ML estimates for known or invented materials.

crystal	theory	remark	work of adhesion [J/m^2]
NbReSe4 bilayer	ML-r2SCAN+rVV10	this method failed a lab check	0.354
YGaBr bilayer	ML-r2SCAN+rVV10	this method failed a lab check	0.238
Zn3In2S6 bilayer	ML-r2SCAN+rVV10	this method failed a lab check	0.501
bilayer Mn2Ga2S5	ML-r2SCAN+rVV10	this method failed a lab check	0.273
PdGa2S4 bilayer	ML-r2SCAN+rVV10	this method failed a lab check	0.306
bilayer ThNI	ML-r2SCAN+rVV10	this method failed a lab check	0.277
MnTiS4 bilayer	ML-r2SCAN+rVV10	this method failed a lab check	0.316
YOCl bilayer	ML-r2SCAN+rVV10	this method failed a lab check	0.266
CuC3NH4I bilayer	ML-r2SCAN+rVV10	this method failed a lab check	0.224
MoZnTeO6 bilayer	ML-r2SCAN+rVV10	this method failed a lab check	0.539
bilayer FeCl2	ML-r2SCAN+rVV10	this method failed a lab check	0.207
Ca2CuO2Br2 bilayer	ML-r2SCAN+rVV10	this method failed a lab check	0.274
NaTi2O4(OH) bilayer	ML-r2SCAN+rVV10	this method failed a lab check	0.502
bilayer AuS	ML-r2SCAN+rVV10	this method failed a lab check	0.377
CoRhTe4 bilayer	ML-r2SCAN+rVV10	this method failed a lab check	0.747
CdCl2 bilayer	ML-r2SCAN+rVV10	this method failed a lab check	0.181
AcSe bilayer	ML-r2SCAN+rVV10	this method failed a lab check	0.346
bilayer GeSeS	ML-r2SCAN+rVV10	this method failed a lab check	0.246
ThScTe6 bilayer	ML-r2SCAN+rVV10	this method failed a lab check	0.365
SrHI bilayer	ML-r2SCAN+rVV10	this method failed a lab check	0.251
PtNCl bilayer	ML-r2SCAN+rVV10	this method failed a lab check	0.280
TiCl2 bilayer	ML-r2SCAN+rVV10	this method failed a lab check	0.198
OsTeSe bilayer	ML-r2SCAN+rVV10	this method failed a lab check	0.472
Zr2SiAsTe2 bilayer	ML-r2SCAN+rVV10	this method failed a lab check	0.412
Sb2SeS2 bilayer	ML-r2SCAN+rVV10	this method failed a lab check	0.287
ScS3 bilayer	ML-r2SCAN+rVV10	this method failed a lab check	0.339
NbOsTe4 bilayer	ML-r2SCAN+rVV10	this method failed a lab check	0.374
SnAs2Se4 bilayer	ML-r2SCAN+rVV10	this method failed a lab check	0.329
PtI4 bilayer	ML-r2SCAN+rVV10	this method failed a lab check	0.267
TiNBr bilayer	ML-r2SCAN+rVV10	this method failed a lab check	0.245
bilayer NbIrTe4	ML-r2SCAN+rVV10	this method failed a lab check	0.364